Machine-learning estimates (not simulated directly):

We ran ML-DFT-HSE06 on the (20-1) surface of La3InO6 in P21/c (from the bulk band edges) and found that its ionization energy is 5.91 eV.
When Y₂ScRh₃ in Cmmm, orthorhombic is calculated with ML-DFT-r2SCAN, the estimated band gap E_g is 0.00 eV.